Output of a DFT surrogate for materials that may not exist.

Calculations on hexagonal GaIrTa (P-6m2) with ML-r2SCAN meta-GGA yield an interband ε2 (0.5 eV) of 10.
Calculations on the (100) surface of Ca3Ga2Si4O14 (C2) with ML-r2SCAN meta-GGA yield a predicted gap at face of 3.9 eV.
Calculations on Hf16Zn2Fe2Ge5Sb5Pd2 (I422) with ML-r2SCAN meta-GGA yield a magnetisation of 0.01 T.
Calculations on monoclinic Ge3Mg2O8 (C2/m) with ML-r²SCAN+U shifted to the HSE06 gap yield a direct absorption at 589 nm of 0 per μm.